Predictions of a model fitted to DFT for materials that may not exist

* RuAl(110) on SiO2(101) (α-cristobalite structure): ML-r²SCAN+rVV10 with HSE06 band edges electron barrier 3.71 eV
* Sr2Ni2Au (Cmmm): ML-r²SCAN energy of formation -0.26 eV/atom